Output of a DFT surrogate for materials that may not exist (not simulated directly)

Formula & Symmetry & Case & Theory & Remark & Result \\
\hline
Au (gold) & Fm-3m, #225 & Sb at infinite dilution & ML-r²SCAN & - & heat of solution from its element 0.60 eV \\
Li$_{2}$Zr$_{4}$V$_{3}$Fe$_{4}$Cu$_{3}$Ir$_{8}$ & C2, #5 & - & ML-r²SCAN & - & formation energy -0.47 eV per atom \\
Al$_{0.8}$Sn$_{0.2}$O$_{1.6}$/Si$_{3}$Ge interface & - & - & ML-r²SCAN with hybrid band edges & a learned potential made the glass; this method failed a lab check & electron barrier 0.57 eV \\
Ga$_{0.6875}$In$_{0.3125}$As/GaP heterojunction on a (001) InP substrate & - & - & ML-HSE06 + spin-orbit coupling & this method failed a lab check & electron barrier from the first layer into the second 0.32 eV \\
MgLaCrTiO$_{6}$ & P2$_{1}$, #4 & - & ML-r²SCAN+U, with HSE06's ε∞ & - & static dielectric constant 26.1 \\
Rh(111)/valentinite-structured Sb$_{2}$O$_{3}$(100) interface & - & - & ML-r²SCAN+rVV10 & this method failed a lab check & work of separation 0.98 J/m² \\
Ni$_{2}$Al$_{3}$ & P-3m1, #164 & - & ML-r²SCAN & - & plasma frequency 5.41 eV \\
CuPd(110)/K2NiF4-structured Sr$_{2}$TiO$_{4}$(001) interface & - & - & ML-r²SCAN+rVV10 & this method failed a lab check & work of separation 1.11 J/m² \\